# Approximate values from a learned model

* Rb3Al2Bi3 in P21/m: ML-r2SCAN shifted to the HSE06 gap + SOC η$_{max}$ of an ideal 0.5 μm thick solar cell (direct transitions only) 19.2 %
* Dy2MgRuO6 in P21/c: ML-r2SCAN meta-GGA single-crystal elastic constant C13 123 GPa
* Cs$_{3}$Si$_{7}$ (cesium silicide) in Cm: ML-HSE06 hybrid DFT bandgap calculated with spin–orbit coupling (SOC) 1.59 eV
* Bi$_{2}$PtY intermetallic in P4/mmm: ML-r2SCAN meta-GGA C$_{abs}$/V of a small sphere in water (400–700 nm) 16.3 μm²/μm³
* Y$_{5}$Rh$_{2}$Zn intermetallic in I4/mcm: ML-r2SCAN meta-GGA absorptive part of the interband relative permittivity at 1.5 eV 25.1
* Ba2CuWO6 in I4/mmm: ML-r2SCAN meta-GGA theoretical density 7.66 g/cm^3
* Bi$_{7}$C$_{12}$Ca$_{21}$Mn$_{8}$ in Fm$\bar{3}$m: ML-r2SCAN meta-GGA modulus of hydrostatic compression 52 GPa
* R-3 CaPdF6(11-20) on Ibam Na3AgO2(112): ML-r2SCAN+rVV10 shortest interatomic distance across the interface 2.05 angstrom
* Na2PtF6 in P321: ML-r2SCAN meta-GGA vibrational contribution to the free energy at 200 K 32.6 meV per atom
* BaCa3Se4 in P4/mmm: ML-r2SCAN meta-GGA electron effective mass along [001] 0.63 mₑ
* Ba$_{9}$Al$_{6}$Zn$_{2}$Sn$_{6}$ intermetallic in P3m1: ML-r2SCAN meta-GGA Poisson ratio 0.224
* F$_{12}$GeK$_{9}$Mo$_{3}$O$_{9}$ in R3, 300 K: ML-r2SCAN meta-GGA median lifetime of the phonons responsible for heat conduction 4.2 ps